| Crystal | Space group | Case | Theory | Remark | Result |
|---|---|---|---|---|---|
| Ca₂Mg₂GeSn | P4mm, No. 99 | As_Ge center, at the allowed chemical potentials that minimize its formation energy | ML-r2SCAN with HSE06 band edges | further charges may be stable | E_form (EF at midgap) 0.31 eV |
| copper zinc germanium sulfide | P-1, No. 2 | - | ML-DFT (r2SCAN) | - | electronic part of the relative permittivity at the r²SCAN level 8.1 |
| GaAs0.125P0.875/AlAs0.25P0.75 on GaAs(001) | - | - | ML-HSE06 with spin–orbit coupling | this method failed a lab check | VBM of GaAs₀.₁₂₅P₀.₈₇₅ relative to AlAs₀.₂₅P₀.₇₅ 0.57 eV |
| Ca2NiZn3Ge4 | P-4m2 | - | ML-DFT (r2SCAN) | - | estimated energy gap 0.00 eV |
| P6₃/mmc PdTe(0001)/I4/mmm Ba₂SnO₄(001) stack, fit 2 | - | - | ML-r2SCAN+rVV10 | this method failed a lab check | work of separation 0.67 J/m^2 |
| ScYGe₂O₇ | Imma, No. 74 | - | ML-DFT (r2SCAN) | - | modulus of rigidity (G) 121 GPa |
| amorphous HfSiO₄ with a largely disordered Sc₃V overlayer, with 7 O/nm² at the interface | - | - | ML-DFT (r2SCAN) | a learned potential made the glass; this method failed a lab check | Φm,eff 3.64 eV |
| two-layer Ge₂Se₅ | - | - | ML-r2SCAN+rVV10 | this method failed a lab check | work of separation 0.267 J/m^2 |